Predictions of a model fitted to DFT for real and hypothetical materials.

* monoclinic NaCuHgHfO4 (P2/c): ML-r2SCAN low-frequency dielectric constant 11
* monoclinic thallium antimony sulfide (TlSbS2) (C2/c), v_S: an ML model of the study of a defect (r²SCAN, against HSE06's band edges) (remark: further charges may be stable) mid-gap defect formation energy in the most favourable chemical-potential limit 0.8 eV
* monoclinic La4Sn2P (C2/m): ML-r2SCAN G 27 GPa
* C17H12ClNO5 (P-1), (101) surface: ML-r2SCAN IP 5.9 eV
* orthorhombic CaCdBe(SO4)F4 (Pmma), (211) face: ML-r2SCAN IP 7.6 eV
* CaHfO3/LaGaO3 heterojunction, strained to NdScO3 (001): an ML model of a dielectric-dependent hybrid with spin–orbit coupling (remark: this method failed a lab check) E_c(LaGaO3) - E_c(CaHfO3) -0.8 eV
* tetragonal Mn2Co2NiIrZn2 (P-4m2): ML-r2SCAN G 81 GPa
* tetragonal ZrTi2CoPt12 (P4/mmm), (112) face: ML-r2SCAN workfunction 5.1 eV
* amorphous Co82Al18 oxide: ML-r²SCAN+rVV10 (remark: a learned potential made the glass) mass density (ρ) 5.1 g/cm3
* Mg3GaN3 (C2/m): ML-r2SCAN G 70 GPa
* amorphous As0.59S0.41: ML-r²SCAN+rVV10 (remark: a learned potential made the glass) Young's modulus E 17 GPa
* tetragonal Tl2SrTa2O7 (I4/mmm): ML-r2SCAN isotopically pure average lattice thermal conductivity at 300 K (r2SCAN, BTE) 2.7 W m-1 K-1
* tetragonal SmSi3Ni9Pt (I4mm), (110) face: ML-r2SCAN surface energy σ 2.0 J/m²
* crystalline Au3Ti on amorphous HfO2: ML-r2SCAN (remark: a learned potential made the glass; this method failed a lab check) EWF 4.2 eV
* monoclinic MgRh16Ag7 (Cm), (20-1) face: ML-r2SCAN surface energy σ 1.5 J/m²
* BiGaO3/AgTa0.5Sb0.5O3 heterojunction, strained to LaAl0.75Ga0.25O3 (001): an ML model of a dielectric-dependent hybrid with spin–orbit coupling (remark: this method failed a lab check) E_v(BiGaO3) - E_v(AgTa0.5Sb0.5O3) 0.5 eV
* monoclinic Ba2SrZr2O7 (C2/m): ML-r2SCAN isotopically pure average lattice thermal conductivity at 300 K (r2SCAN, BTE) 2.2 W m-1 K-1
* orthorhombic MgZnOTe (Imm2), temperature: 300: ML-r2SCAN isotopically pure average lattice thermal conductivity at 300 K (r2SCAN, BTE) 9 W m-1 K-1
* orthorhombic Fe3HfO8 (Immm): ML-r2SCAN (remark: without LO-TO splitting) highest optical phonon frequency at Γ 753 cm-1
* hexagonal RaSr2Y6O12 (P-6): ML-HSE06 optical dielectric constant 3.7
* orthorhombic K3CePu2Se6 (Imm2): ML-r²SCAN and r²SCAN+rVV10 optical dielectric constant 5.3
* orthorhombic HgZn2Se3 (Fdd2), v_Se: ML-HSE06 (remark: further charges may be stable) E(-1/0) - E_VBM 1.5 eV
* orthorhombic ZnAlON (Pmc2_1): ML-r²SCANh low-frequency dielectric constant 9
* bilayer TiBr: ML-r²SCAN+rVV10 (remark: this method failed a lab check) separation energy per unit area 0.25 J/m²
* In0.375Al0.0625Ga0.5625As/InP on InAs0.9375Sb0.0625(001): ML-HSE06 with spin–orbit coupling (remark: this method failed a lab check) E_v(In0.375Al0.0625Ga0.5625As) - E_v(InP) 0.4 eV
* trigonal Ba3SnTa2O9 (P-3m1): ML-r2SCAN hole eff. mass 0.6 mₑ
* triclinic LiIn2AgTe4S2 (P1): ML-HSE06 estimated VBM–CBM gap 1.4 eV
* amorphous Ge0.07As0.44Se0.41S0.08: ML-HSE06 (remark: a learned potential made the glass) estimated bandgap without tail states 2.2 eV
* orthorhombic ZnAuF3 (Pmma), Zn_i: ML-r²SCAN with HSE06 band edges (remark: further charges may be stable) E(-1/0) - E_VBM 1.9 eV
* TiNbO3 (R-3): ML-HSE06 estimated VBM–CBM gap 0.8 eV
* orthorhombic WNi (Pmma), (011) face: ML-r2SCAN workfunction 4.8 eV
* cubic La25Mg24Ir7Pd (Fd-3m): ML-r2SCAN compression modulus 43 GPa